Learned estimates of DFT results for known or invented materials (not calculations)

Formula & Space group & Functional & sub-gap reflectivity R \\
\hline
Sr2TiO4 & Cmc21 & ML-HSE06 & 0.116 \\
BaIr(AsO4)2 & C2/m, No. 12 & ML-r2SCAN & 0.119 \\
Si12Te3H8C12O3 & P2_1/c, No. 14 & ML-HSE06 & 0.133 \\
ScGaO3 & Pna2_1, No. 33 & ML-HSE06 & 0.105 \\
PuZn7AgSnHg9O21 & C2/c, No. 15 & ML-HSE06 & 0.140 \\
Al2SnO4 & Ama2, No. 40 & ML-HSE06 & 0.085 \\
CaMn(GdO3)2 & R-3 & ML-HSE06 & 0.129 \\
Li2SnTeO6 & P2_1/c, No. 14 & ML-r2SCAN & 0.101 \\
NaTlCeS3 & P21/m & ML-r2SCAN and r2SCAN+rVV10 & 0.209 \\
RaCaCr2W3O17 & Cm & ML-HSE06 & 0.086 \\
Ba3Er2O5Cl2 & I4/mmm & ML-r2SCAN & 0.095 \\
Ta2FePdSn2 & I-42d, No. 122 & ML-r2SCAN & 0.415 \\
Cd3CoAl8O16 & P-1, No. 2 & ML-r2SCAN+U and HSE06 & 0.084 \\
MnZrF6 & P-1, No. 2 & ML-HSE06 & 0.0340 \\
TlSbF6 & R-3 & ML-r2SCAN & 0.0457 \\
FeSi2Bi7O16 & I-4, No. 82 & ML-PBEsol+U & 0.168 \\
C18H14FNO4 & P21 & ML-HSE06 & 0.0622 \\
C12H13NO5 & P2_12_12_1, No. 19 & ML-r2SCAN & 0.0616 \\
Cd4SiSe6 & Cc, No. 9 & ML-HSE06 & 0.182 \\
FeTi(BO3)2 & P-1, No. 2 & ML-r2SCAN+U and HSE06 & 0.114 \\
ScSbS3 & P21/m & ML-HSE06 & 0.220 \\
PPdO3F3 & P-1 & ML-HSE06 & 0.093 \\
K2TiSi6S15 & P-1 & ML-HSE06 & 0.126 \\
MnNbBr6 & P-1, No. 2 & ML-HSE06 & 0.128 \\
Dy2RhSbS5 & Ima2, No. 46 & ML-r2SCAN & 0.310 \\
Fr2NaAlF6 & R-3m, No. 166 & ML-r2SCAN & 0.0394 \\
CrCu2Ge3TeAuS6 & P-1, No. 2 & ML-r2SCAN & 0.271 \\
RbFeAs2W6O23 & P-1, No. 2 & ML-r2SCAN+U and HSE06 & 0.123 \\
SrNiF5 & P212121 & ML-r2SCAN+U and HSE06 & 0.0544 \\
Ba2Bi2O2Te3 & C2/m & ML-r2SCAN and r2SCAN+rVV10 & 0.280 \\
ordered Mg0.0625Zn1.9375OSe & C2, No. 5 & ML-r2SCAN & 0.170 \\
Sr3AsN & Pm-3m, No. 221 & ML-HSE06 & 0.209 \\